Estimates, from a fitted model

For each compound: ML-estimated high-frequency dielectric constant; ML-estimated volume per atom [Å³/atom]; ML-estimated Debye θ [K]; ML-estimated room-temperature thermal conductivity [W/(m K)]; ML-estimated band-gap energy [electron volts]
Pb1.83Mg0.1Nb1.9O6.39: 5.8 14.1 306 1.2 3.39
Ga0.8In0.2P: 9 21 405 20 2.24
Er1.7Pr0.3V2O7: 5.5 11.5 479 1.9 1.24
C3F9Se: 2.1 13.7 193 1.6 5.26
K2Co3S4: 5.4 21 250 2.4 1.08
CsCuAsF8: 2.0 16.0 204 1.2 3.93
Cu2ZnSnS0.8Se3.2: 9 22 255 2.4 1.14
Sr3Eu2Sn2O10: 3.9 14.3 414 3.6 3.52
Ba2Ca2Ru12O22: 10 11.6 432 3.7 0.25
NdYO4: 4.0 13.6 447 3.0 4.69
IBr3: 5.4 35 111 0.76 1.80
Cd0.9Zn0.1As2: 11 25 219 1.7 0.98
Tl2GeTeSe2: 10 30 126 0.31 0.98
CaCo0.1O3Ti0.9 [Pnma]: 5.4 11.1 626 3.1 2.62
Al0.64Cr0.23In0.1274Ga0.0026N: 5.6 10.4 718 7.5 2.96
Yb2Te3: 11 32 167 1.2 0.86
Gd2CaO4 [I4/mmm, No. 139]: 4.2 14.5 391 2.1 5.31
NiAs2H4O4 [Pbca, No. 61]: 3.2 11.0 328 2.3 3.54
Pb0.2Sn0.8Se: 25 27 196 0.79 0.44
ErIO: 4.5 23 201 3.1 4.46
TbCdO3 [Pnma, No. 62]: 4.4 13.4 353 2.8 3.46
Nd3InNiS7 [P6_3, No. 173]: 6.3 22 277 1.2 1.69
AuNCl: 4.5 22 120 1.4 2.67
NaSCAs: 4.2 22 198 2.3 2.73
SmHSeS5: 6.2 21 241 1.0 2.19
LiCl0.7I0.3: 3.1 21 293 1.2 7.08
FeC4O4F2: 2.4 15.8 258 2.9 4.20
KBaH3: 3.2 21 266 3.1 4.31
SiH4: 2.4 13.8 221 6.9 9.61
As0.2P0.8: 11 20 290 11 0.28
Na7TaAs4 [Pmn21]: 6.2 26 230 1.3 1.30
CrAlSe3: 7.2 23 240 2.3 1.27